Machine-learning estimates, not calculations

Formula	Theory	Work of separation [J m⁻²]
LaPt₂(100) covered by Ta₂B(001)	surrogate r2SCAN+rVV10	3.8
TiIr₃(110) covered by Ac(100)	surrogate r2SCAN+rVV10	3.73